Estimates, from a fitted model

ML-estimated electrical resistivity [μΩ cm]:
Ta4MnSb3 132
P6₃/mmc Co₉Mg₂Tb 55
Cu₀.₀₅PdTe₁.₉₆Bi₀.₀₄ 58
I-4 Ru3As 140
P6/mmm TbGeB 44.6
In2Ni 7.5
P-6 Eu₂Mg₃As₇Au₉ 122
Y4ScNi 158